* As5Pd2Bi [I4/mcm]: ML-r²SCAN largest principal value of ω_p 4.09 eV
* NaNbO3 [I-42d, #122], absolute temperature 300 K: ML-r²SCAN phonon thermal conductivity κ_ph in grains of size 100 nm 2.83 W/mK
* Al0.8Si0.2O1.27N0.22 glass: ML-r2SCAN with HSE06's shift (remark: a learned potential made the glass; this method failed a lab check) n at 633 nm 1.711
* RbLuTe2 [R-3m]: ML-r²SCAN modulus of elasticity in tension 48.1 GPa